Machine-learning estimates for possibly hypothetical materials:

We ran ML-r²SCAN+U+rVV10 on the (0 0 1) surface of MnSe2O4·2H2O (C2/c) and found that its surface energy per unit area is 0.27 J/m^2. When the (11-20) surface of Al4Si3 (R3) is calculated with ML-r²SCAN, the surface energy per unit area is 0.93 J/m^2. When the (10-12) surface of Y3PtIn2 (P-3m1) is calculated with ML-r²SCAN, the surface energy per unit area is 0.99 J/m^2. When the (0 0 1) surface of Sr29Ac2O32 (C2/m) is calculated with ML-r²SCAN, the surface energy per unit area is 0.65 J/m^2. When the (0 1 2) surface of Cs4As4Al8Te15S (P1) is calculated with ML-r²SCAN, the surface energy per unit area is 0.22 J/m^2. We ran ML-r²SCAN on the (012) surface of Rb2LiH2IO6·4H2O (P-1) and found that its surface energy per unit area is 0.25 J/m^2. We ran ML-r²SCAN on the (110) surface of SnRu2Se4 (P1) and found that its surface energy per unit area is 0.58 J/m^2. When the (11-20) surface of Be5Te4Se (P3m1) is calculated with ML-r²SCAN+rVV10, the surface energy per unit area is 0.49 J/m^2.